HfGeO4 (space group P21212), interstitial H
functional: an ML model of the study of a defect (r²SCAN, against HSE06's band edges)
remark: further charges may be stable
defect formation energy at mid-gap under the most favorable growth conditions: 0.40 eV

CdAl4As4Se (space group R3m, No. 160), Se on the As site, in the growth regime where the defect forms most readily
functional: ML-r²SCAN with HSE06 band edges
remark: further charges may be stable
midgap formation energy: 0.20 eV

ordered Na0.25Li0.75BC (space group P-3m1, No. 164), interstitial H atom
functional: an ML model of the study of a defect (r²SCAN, against HSE06's band edges)
remark: further charges may be stable
defect formation energy at mid-gap under the most favorable growth conditions: 1.64 eV

BaIn2O4 (space group P21/c, No. 14), K dopant on a Ba site, in the growth regime where the defect forms most readily
functional: ML-r²SCAN with HSE06 band edges
remark: further charges may be stable
midgap formation energy: 1.01 eV

BaTaNbO6 (space group P1, No. 1), interstitial Nb, in the growth regime where the defect forms most readily
functional: ML-r²SCAN with HSE06 band edges
remark: further charges may be stable
midgap formation energy: -1.15 eV

Pb2ThSi8O20 (space group I422, No. 97), Al dopant on a Si site, in the growth regime where the defect forms most readily
functional: ML-r²SCAN with HSE06 band edges
remark: further charges may be stable
midgap formation energy: 0.09 eV

MgIn2GeN4 (space group I-42m, No. 121), Cr dopant on a Ge site
functional: an ML model of the study of a defect (r²SCAN, against HSE06's band edges)
remark: further charges may be stable
defect formation energy at mid-gap under the most favorable growth conditions: -0.26 eV

NdOCl (neodymium oxychloride) (space group P4/nmm, No. 129), Gd dopant on a Nd site, in the growth regime where the defect forms most readily
functional: ML-r²SCAN with HSE06 band edges
remark: further charges may be stable
midgap formation energy: -0.23 eV

ZnSnO3 (space group R-3), Cl on O's site, in the growth that favours it most
functional: ML-r²SCAN with HSE06 band edges
remark: further charges may be stable
midgap formation energy: 0.58 eV

SrZr(TaO4)2 (space group P-1, No. 2), Sr on the Zr site, in the growth regime where the defect forms most readily
functional: ML-r²SCAN with HSE06 band edges
remark: further charges may be stable
midgap formation energy: 1.45 eV

ScMo(PO4)3 (space group R-3), Zr on Sc's site
functional: an ML model of the study of a defect (r²SCAN, against HSE06's band edges, with one trapped carrier's self-interaction removed)
remark: further charges may be stable
defect formation energy at mid-gap under the most favorable growth conditions: -0.67 eV

Li5SbTe (space group P4/mmm, No. 123), interstitial Te, in the growth regime where the defect forms most readily
functional: ML-r²SCAN+rVV10 with HSE06 band edges
remark: further charges may be stable
midgap formation energy: 3.13 eV

BiCu16B15Se32 (space group I-4, No. 82), Bi on the B site, in the growth regime where the defect forms most readily
functional: ML-r²SCAN with HSE06 band edges
remark: further charges may be stable
midgap formation energy: 2.04 eV

Y2Ge2O7 (space group Fd-3m), Li on Y's site
functional: an ML model of the study of a defect (r²SCAN, against HSE06's band edges)
remark: further charges may be stable
defect formation energy at mid-gap under the most favorable growth conditions: 0.84 eV

CsNpOsO6 (space group Imma, No. 74), vacant O site, in the growth regime where the defect forms most readily
functional: ML-r²SCAN with HSE06 band edges
remark: further charges may be stable
midgap formation energy: 0.40 eV

MoSeS (molybdenum sulfide selenide) (space group P-3m1, No. 164), Ge dopant on a S site
functional: an ML model of the study of a defect (r²SCAN+rVV10, against HSE06's band edges)
remark: further charges may be stable
defect formation energy at mid-gap under the most favorable growth conditions: 1.60 eV